Machine-learning estimates, not calculations

Im-3m Ta(110) on Pm-3m Sc3InN(110) was studied in ML-r²SCAN+rVV10, where its work of interfacial separation equals 2.43 J/m².
a Ba2ZnAs2(010)/sodium oxide (111) junction was studied in ML-r²SCAN+rVV10, where its work of interfacial separation equals 0.45 J/m².
Within ML-r²SCAN+rVV10, Pnnm RuP2(101) on F-43m AlAs(110) is found to have a work of interfacial separation of 1.62 J/m².
Within ML-r²SCAN+rVV10, a TaNi3(100)/copper gallium diselenide (101) junction (remark: this method failed a lab check: work of separation) is found to have a work of interfacial separation of 2.07 J/m².
Within ML-r²SCAN+rVV10, a ScNi2(111)/ruthenium aluminide (111) junction is found to have a work of interfacial separation of 4.46 J/m².
a molybdenum monocarbide (10-11)/tungsten carbide (10-10) junction was studied in ML-r²SCAN+rVV10, where its work of interfacial separation equals 4.96 J/m².
a LaPt2(100)/copper niobium selenide (100) junction was studied in ML-r²SCAN+rVV10 (remark: this method failed a lab check: work of separation), where its work of interfacial separation equals 1.77 J/m².
Within ML-r²SCAN+rVV10, a NdMg2(100)/tungsten carbide (10-10) junction is found to have a work of interfacial separation of 3.32 J/m².